Neural-network predictions.

We ran ML-r2SCAN on BaSrSi (space group P42/mnm) and found that its ion-clamped dielectric constant is 14.6.

When amorphous Ca63Ba28K9 oxide is calculated with ML-r2SCAN (remark: a learned potential made the glass), the εs is 14.8.